These calculated values have been blurred a little, so none is exact.

When SnS on MoSe2 (remark: this method failed a lab check: barrier for holes) is treated with approximate r2SCAN+rVV10 with HSE06 band edges, the hole barrier from MoSe2 into SnS is -0.58 eV.
The approximate r²SCAN data give the metastable ε(1-/0) − E_v for the complex formed by a Sn-for-Hf substitution and a Sr-for-Hf substitution in m-HfO2 (remark: the host may rearrange around Sn_Hf–Sr_Hf(0)) as about 0.4 eV.
[approximate HSE] The binding energy (neutral defects, positive if bound) for the complex formed by an O vacancy and a Sn vacancy in α-SnO (P4/nmm) is 2.5 eV.
In approximate HSE, the binding energy (neutral defects, positive if bound) associated with the complex formed by a Ca-for-Ga substitution and a Ca-for-Ga substitution in GaN is about -0.3 eV.
With the approximate r2SCAN+rVV10 functional, the unrelaxed work of adhesion for the 1L-MoSSe (Se side down)/NbSe2 interface works out to 0.8 J m⁻².
Within the approximate r²SCAN approximation, the E_seg (from bulk Ge) for interstitial fluorine at the interface of germanium grown on (001)-oriented silicon (1.69×10¹⁴ cm⁻²) takes the value about -0.05 eV.
The approximate r²SCAN value of the ε(2-/1+) − E_v for the complex formed by a F-for-O substitution and an Y vacancy in cubic Y2O3 (Ia-3) (remark: the host may rearrange around F_O–v_Y(+1)) is about 0.2 eV.
The electron barrier height shift that approximate r2SCAN (Ansatz, unrelaxed) assigns to substitutional As on Ge site 5 (5 Ti, 1 Ge and 1 Si neighbors) in the amorphous Ti0.33(Si,Ge)0.67 contact film on Si0.5Ge0.5 (sample 2) is about -0.05 eV.
Next is the β-Ga2O3–β-Al0.25In0.25Ga1.5O3 heterointerface on β-Ga2O3(010), where approximate dielectric-dependent hybrid with spin–orbit coupling puts the electron barrier from β-Ga2O3 into β-Al0.25In0.25Ga1.5O3 at about 0.09 eV.
Within approximate r²SCAN, the segregation free energy at grain boundaries (ΔF_seg) for Ni alloyed with Re (T = 450 K) comes to -0.02 eV.
Based on approximate r²SCAN, the ε(1+/2+) − E_v for the complex formed by a Mn-for-Ga substitution and a S-for-N substitution in GaN is estimated at about -0.02 eV.
The value we adopt for the approximate r2SCAN+rVV10 with HSE06 band edges hole barrier from MoSSe into LaOCl of 1L-LaOCl/1L-MoSSe (remark: this method failed a lab check: barrier for holes) is 2.51 eV.
